These calculated values have been blurred a little, so none is exact

Q: What does approximate HSE06 give for a vacancy of O next to a vacancy of O in monoclinic HfO2?
A: The ε(+2/+1) − E_V is 3.97 eV.